ML estimates for possibly hypothetical materials:

ThSb2O7 (space group R-3m) by ML-r²SCAN => estimated band gap Eg 2.9 eV
largely disordered Ta₃Ba–a-HfO₂ interface by ML-r²SCAN (remark: a learned potential made the glass; this method failed a lab check) => effective work function (EWF) 3.3 eV
Nb2SiC2 (space group Cmmm) by ML-r2SCAN, from the Fermi surface => average Drude plasma frequency 4.9 eV
LaSc₀.₂₅Y₀.₇₅O₃–Na₀.₅Ag₀.₅TaO₃ heterointerface, coherently strained to (001)-oriented AgTaO₃ by an ML model of a dielectric-dependent hybrid + SOC (remark: this method failed a lab check) => barrier height for holes going from LaSc₀.₂₅Y₀.₇₅O₃ to Na₀.₅Ag₀.₅TaO₃ -0.4 eV
TiVCl₂ (space group #139), (114)-oriented surface by ML-r²SCAN => energy of hydrogen adsorption with the regularized-restored SCAN (r²SCAN) functional 0.0 eV
Sn4AsSe3 (space group Pm-3m) by ML-HSE => estimated band gap Eg 0.0 eV
PbSe(111) grown on ZrGeTe₄(010) by ML-r2SCAN+rVV10 (remark: this method failed a lab check) => ideal work of separation (W_sep) 0.3 J/m²
Sm₃SbO₇ (space group #63), (100)-oriented surface by ML-r²SCAN => surface energy 1.5 J/m²
SrLaGa₆Cu₆Ge₄ (space group #12) by ML-HSE => estimated band gap Eg 0.0 eV
LaScO3/K0.5Na0.5SbO3 on KTaO3(001) by an ML model of a dielectric-dependent hybrid + SOC (remark: this method failed a lab check) => barrier height for holes going from LaScO₃ to K₀.₅Na₀.₅SbO₃ 0.5 eV
Ti₄InCu₂Pt₉ (space group #123) by ML-r²SCAN => estimated band gap Eg 0.0 eV
Mg30CuAgN16O16 (space group P-1) by ML-r²SCAN => optical permittivity ε_opt 4.7
C20H24F6N6O2Si (space group P-1) by ML-r2SCAN+rVV10 => estimated band gap Eg 3.1 eV
Ag (space group #225), dilute Hf dopant by ML-r²SCAN => heat of solution ΔH_sol from the pure element 0.5 eV
glassy germanium-sulfur (25 at.% Ge and 75 at.% S) by ML-r²SCAN (remark: a learned potential made the glass) => static relative permittivity 5.4
Ca(NH2)F (space group I4mm) by ML-r²SCAN => optical permittivity ε_opt 2.5